A fitted model's guesses for possibly hypothetical materials (not first-principles results):

Calculations on Li(110)/MgCO₃(10−14) (calcite structure) with ML-r2SCAN+rVV10 (remark: this method failed a lab check) yield a work of separation of 0.6 J/m². With ML-r2SCAN+rVV10, we obtain for Ir(001)/Si-terminated CoSi(111) (FeSi structure) (remark: this method failed a lab check) a work of separation of 4.7 J/m². With ML-r2SCAN+rVV10, we obtain for Cu(111)/LiNbO₃(11−20) (lithium niobate structure) (remark: this method failed a lab check) a work of separation of 0.9 J/m². With ML-r2SCAN+rVV10, we obtain for Co(0001) on MoB(110) (α-MoB structure) (remark: this method failed a lab check) a work of separation of 4.1 J/m². With ML-r2SCAN+rVV10, we obtain for Tl(0001)/Si-terminated W₅Si₃(110) (W5Si3 structure) (remark: this method failed a lab check) a work of separation of 1.2 J/m². With ML-r2SCAN+rVV10, we obtain for Pt3Sn(111) on YF3(001) (β-YF3 structure) (remark: this method failed a lab check) a work of separation of 0.7 J/m². With ML-r2SCAN+rVV10, we obtain for Ni(111) on PdCoO2(01−12) (delafossite structure) (remark: this method failed a lab check) a work of separation of 2.6 J/m². Calculations on Zn(0001) on RhSi(001) (FeSi structure) with ML-r2SCAN+rVV10 (remark: this method failed a lab check) yield a work of separation of 1.8 J/m². Calculations on AgMg(110)/NbN(110) (rock salt structure) with ML-r2SCAN+rVV10 (remark: this method failed a lab check) yield a work of separation of 2.3 J/m². With ML-r2SCAN+rVV10, we obtain for Pd(111) on Ta-ended Ta2B(001) (CuAl2 structure) (remark: this method failed a lab check) a work of separation of 5.5 J/m². Calculations on Ni(111) on ZnTiO3(10−14) (ilmenite structure) with ML-r2SCAN+rVV10 (remark: this method failed a lab check) yield a work of separation of 1.5 J/m². With ML-r2SCAN+rVV10, we obtain for Co(0001)/Ta-terminated Ta₂N(0001) (ε-Fe2N structure) (remark: this method failed a lab check) a work of separation of 5.5 J/m².